Properties predicted by machine learning (not first-principles results).

ML-r2SCAN with HSE06's shift run on melt-quenched amorphous 35TeO2-27SiO2-23HfO2-15ZrO2 (mol%) (remark: a learned potential made the glass; this method failed a lab check) finished: estimated Tauc gap = 4.15 eV
ML-r2SCAN meta-GGA run on MnAl2Cu (0001) surface in P6_3/mmc, no. 194 finished: surface energy = 1.50 J/m²
ML-r2SCAN meta-GGA run on a-Fe81B11Ta8 (remark: a learned potential made the glass; the modulus is about 15% above a fully relaxed glass's) finished: Young's modulus = 156 GPa
an ML model of a dielectric-dependent hybrid with spin–orbit coupling run on interface of β-Ga2O3 with β-AlInxGa1−xO3 (x = 0.25), pseudomorphic on β-Al0.75Ga1.25O3(001) (remark: this method failed a lab check) finished: electron barrier from the first layer into the second = 0.52 eV
ML-r2SCAN meta-GGA run on RuPd3 in I4/mmm finished: shear modulus = 81 GPa
ML-r2SCAN+rVV10 with HSE06 band edges run on NiSi2(111) (Fm-3m)/ZnSnP2(110) (I-42d) Schottky contact (remark: this method failed a lab check) finished: electron barrier = 0.85 eV
ML-r2SCAN with HSE06's shift run on melt-quenched amorphous 69.5Al2O3-16.9SiO2-13.6CaO (mol%) (remark: a learned potential made the glass; this method failed a lab check) finished: estimated Tauc gap = 5.72 eV
ML-r2SCAN+rVV10 run on amorphous Al67Ca20Si7B6 oxide (remark: a learned potential made the glass) finished: density = 2.90 g/cm³